ML-DFT (r2SCAN) predicts that the (-112) facet of Ta6O in P-1, No. 2 has a surface energy of 2.4 J/m².
ML-r2SCAN+rVV10 with HSE06 band edges gives P-3m1 Co2AlSi2(0001) on F-43m BN(110) (remark: this method failed a lab check) an electron barrier of 2.7 eV.
ML-r2SCAN+rVV10 with HSE06 band edges gives GaSb(100) on a Ba4Sb2O(001) substrate a valence offset (film less substrate) of 0.5 eV.
ML-DFT (r2SCAN) gives glassy Sc2O3-Y2O3-SiO2-Ta2O5 (molar ratio 34.5:31.9:27.6:6) (remark: a learned potential made the glass) an estimated gap with tail states of 4.2 eV.
ML-DD-RSH-CAM gives an As dopant on a S site in tetragonal dialuminum trisulfide (remark: further charges may be stable) a transition level above valence band (+1/0) of 1.1 eV.
ML-r2SCAN+rVV10 with HSE06 band edges predicts that a film of Au(111) on thortveitite-structured Y2Si2O7(111) has an electron barrier of 3.4 eV.
ML-DFT (r2SCAN) predicts that Zr2Sc15Ti2Ni2Os6 in P-4m2, No. 115 has a bulk modulus of 110 GPa.
ML-DFT-PBEsol predicts that the (100) facet of YHSe2 in Pna21, No. 33 has a surface energy of 0.3 J/m².
ML-hybrid DFT (HSE06) predicts that N on S's site in Zn2TeS in P3m1 (remark: further charges may be stable) has a transition level above valence band (0/-1) of 0.1 eV.
ML-r2SCAN+D3 gives glassy Se76Ga9Sb8Ge7 (remark: a learned potential made the glass) a formation energy of -0.2 eV/atom.
ML-DFT (r2SCAN) gives Ti2Mn2SiB in P3m1, No. 156 a formation energy of -0.5 eV per atom.
ML-r2SCAN+rVV10 predicts that Na3CeSeO13 in P-1, No. 2 (300 K) has an isotopically pure lattice thermal conductivity of 1.1 W/(m K).
ML-r2SCAN+rVV10 gives the (101) facet of Ca4Fe2Te5 in I41/amd, No. 141 a surface energy of 0.6 J/m².
ML-DFT (r2SCAN) gives the dilute limit of Ti doping in bcc elemental chromium a heat of solution from its element of 0.4 eV.
ML-r2SCAN on a learned potential's paths predicts that Ba_{i} diffusion in Ba5SrS6 in C2/m, No. 12 (ion charge: 2, path: the easiest) has a migration barrier of 0.9 eV.
ML-DFT (r2SCAN) gives Rb2GaFeO4 in C2/c, No. 15 an estimated band gap of 2.5 eV.